Within ML-r2SCAN, a tetragonal LaNiGa6(2 1 2) slab [P4/mmm] is found to have an E_vac − EF of 4.1 eV.
Within ML-r2SCAN, the (01-18) surface of NaCa3Si8 [R-3m] is found to have an E_vac − EF of 3.7 eV.
a tetragonal Ti3Cu4Si6(1 0 7) slab [I4/mmm] was studied in ML-r2SCAN, where its E_vac − EF equals 4.6 eV.
Within ML-r2SCAN, an orthorhombic PuNiH3(0 1 1) slab [Cmcm] is found to have an E_vac − EF of 3.5 eV.